The numbers that follow are not calculations or measurements: all are machine-learned estimates of what the specified method would give. Some random noise has been added.

Going by ML-DFT-HSE06, the association energy for neutral defects (energy cost of separating the pair) for Mg on Si's site next to interstitial N in zinc-blende SiGe (F-43m, an ordered alloy) should be 1.13 eV.
Property: relaxed work of adhesion; system: Ta2O5(111) covered first with Cl impurities at 8.0e14 cm⁻² and then with Cr(110) (remark: not checked against measurements); ML-DFT-r2SCAN value: 0.01 J/m^2.
The predicted segregation energy (dopant energy at the best interface site minus that inside the semiconductor) for an extra S atom between lattice sites at the interface of NiAs2 (relaxed from COD 9012572) on Si(001) (remark: an idealized interface), using ML-DFT-r2SCAN, is -3.90 eV.
Modelling a layer of Pb(001) on a substrate of Mo2C(111) with S at a dose of 2.7e14 cm^-2 sandwiched between them (remark: not checked against measurements) with ML-DFT-r2SCAN, one finds that the interfacial work of separation (both surfaces relaxed, impurity retained by the one that binds it more strongly) is about 0.71 J/m^2.
At the ML-DFT-HSE06 level, the E_bind (positive if bound) for neutral pair from neutral constituents for the As_Si–Mo_i complex in silicon-I is 0.3 eV.
For the Ni_i–H_Ge center in zinc-blende Si0.5Ge0.5 (ordered alloy), the E_bind (energy released on pairing) for neutral defects expected from ML-DFT-HSE06 is about 3.1 eV.
In ML-DFT-HSE06, the association energy (neutral defects, energy released on pairing) associated with the Ge-Sb pair (Ge_Zn–Sb_O) in wurtzite zinc monoxide (P6_3mc) is 1.83 eV.
Turning to a single Ag interstitial at the buried interface of MgIn-covered Si(001) (remark: an idealized interface), the ML-DFT-r2SCAN segregation energy (dopant energy at the best interface site minus that inside the semiconductor) amounts to -2.6 eV.
The short answer is that the ML-DFT-HSE06 pair stabilization energy (energy saved by combining two neutral defects into a neutral complex) for the nearest-neighbour configuration of W occupying one Mo site and Te on the Se sublattice in MoSe2 monolayer is about 0.20 eV.
The ML-DFT-HSE06 result for the complex binding energy (neutral defects, positive means attraction) of the (In_Cu + Mg_Cu) complex in cuprite (Cu2O) is 0.7 eV.
System: an interface between amorphous Y0.6B0.4O1.5 and Si(001) containing a single F interstitial (remark: an idealized interface; a learned potential made the glass); functional: ML-DFT-r2SCAN; bulk-to-interface segregation energy: -2.4 eV.
For the interfacial dopant segregation energy of the Sn_Si substitutional defect at the boundary between SiGe(110) and a film of Ir2Si (Co2Si type) (remark: an idealized interface), ML-DFT-r2SCAN yields about -0.12 eV.
With the ML-DFT-r2SCAN functional, the segregation energy for the LaSi2 (ThSi2 type)/SiGe(110) heterointerface hosting a substitutional C atom (remark: an idealized interface) works out to -0.9 eV.
